A fitted model's guesses (not simulated directly)

- Ni3Zn5 (space group Cmmm): ML-r2SCAN Drude plasma energy ħΩ_p 5.84 eV